Surrogate-model predictions

According to surrogate r2SCAN+rVV10, orthorhombic Ir3Si4(100)/orthorhombic Cu2GeTe3(010) has a work of separation W_sep of 1.5 J m⁻².
At the surrogate r2SCAN+rVV10 level, Fd-3m ZrW2(100) on P63mc PbI2(0001) (remark: this method failed a lab check: work of separation) shows a work of separation W_sep of 1.2 J m⁻².
At the surrogate r2SCAN+rVV10 level, cubic YPd3(100)/orthorhombic Li2PdO2(001) (remark: this method failed a lab check: work of separation) shows a work of separation W_sep of 1.3 J m⁻².
At the surrogate r2SCAN+rVV10 level, orthorhombic AuSn4(010)/L10 NbIr(101) shows a work of separation W_sep of 2.5 J m⁻².
According to surrogate r2SCAN+rVV10, cubic InP(111)A/rhombohedral Ge4As2Te7(0001) has a work of separation W_sep of 0.4 J m⁻².
At the surrogate r2SCAN+rVV10 level, R-3m Bi(01-12) on P42/mnm TiO2(100) (remark: this method failed a lab check: work of separation) shows a work of separation W_sep of 0.3 J m⁻².
At the surrogate r2SCAN+rVV10 level, rhombohedral NiS(11-20)/orthorhombic Ir3Si4(100) shows a work of separation W_sep of 1.7 J m⁻².
According to surrogate r2SCAN+rVV10, P-3m1 SnSe2(0001) on F-43m BP(111)B has a work of separation W_sep of 0.8 J m⁻².
At the surrogate r2SCAN+rVV10 level, cubic Nb3Al2C(100)/δ-NbN(100) shows a work of separation W_sep of 3.6 J m⁻².
At the surrogate r2SCAN+rVV10 level, Pmmn RuB2(100) on P63/mcm Sc5Si3(0001) shows a work of separation W_sep of 3.4 J m⁻².
At the surrogate r2SCAN+rVV10 level, tetragonal Ba2ZrO4(110)/cubic CsBr(110) shows a work of separation W_sep of 0.4 J m⁻².
According to surrogate r2SCAN+rVV10, CsCl-type YbIn(110)/tetragonal PdHg(110) has a work of separation W_sep of 2.2 J m⁻².
At the surrogate r2SCAN+rVV10 level, Pb(001) on VB(111) (CrB structure) (remark: this method has passed no lab check, and failed one on pairs that react) shows a work of separation W_sep of 1.7 J m⁻².
According to surrogate r2SCAN+rVV10, tetragonal BaNb4O6(001)/bcc Li(111) has a work of separation W_sep of 2 J m⁻².
According to surrogate r2SCAN+rVV10, cubic Cu3Au(111)/B2 ErMg(111) has a work of separation W_sep of 2.9 J m⁻².
At the surrogate r2SCAN+rVV10 level, Pnma Co2Si(100) on P42/nmc ZrO2(100) (remark: this method failed a lab check: work of separation) shows a work of separation W_sep of 2 J m⁻².
According to surrogate r2SCAN+rVV10, P63/mmc PtSn(10-10) on P63/mmc Tm(0001) has a work of separation W_sep of 3.2 J m⁻².
According to surrogate r2SCAN+rVV10, tetragonal Ba2SnO4(001)/antifluorite K2Te(111) has a work of separation W_sep of 0.3 J m⁻².
According to surrogate r2SCAN+rVV10, hexagonal WC(10-10)/tetragonal V3B2(201) has a work of separation W_sep of 5.6 J m⁻².
At the surrogate r2SCAN+rVV10 level, I4/mmm Pr2O2Te(101) on C2/m In2Ge2O7(110) shows a work of separation W_sep of 1.2 J m⁻².
At the surrogate r2SCAN+rVV10 level, tetragonal PtS(112)/rhombohedral RbTbSe2(11-20) shows a work of separation W_sep of 1 J m⁻².
According to surrogate r2SCAN+rVV10, R-3 ZnPtF6(01-12) on F-43m ZnS(110) has a work of separation W_sep of 0.6 J m⁻².
At the surrogate r2SCAN+rVV10 level, P-3m1 Ta2C(01-11) on I-42d MgSiAs2(100) (remark: this method failed a lab check: work of separation) shows a work of separation W_sep of 2.4 J m⁻².
According to surrogate r2SCAN+rVV10, cubic Co2MnSi(110)/hexagonal WC(10-11) has a work of separation W_sep of 4.1 J m⁻².